* Rb<sub>2</sub>NaMoF<sub>6</sub> (space group Fm-3m, no. 225): ML-GW (G0W0 from r2SCAN) estimated band gap 6.13 eV